Surrogate-model predictions

formula	method	remark	work of separation (WoS) [J/m²]
P4/mmm CoPt(001) on I41/amd Zr9S2(001)	surrogate r2SCAN+rVV10	-	4.72
orthorhombic SrZnO$_2$(001) with a cubic ThRh$_3$(111) overlayer	surrogate r2SCAN+rVV10	this method failed a lab check: work of separation	1.88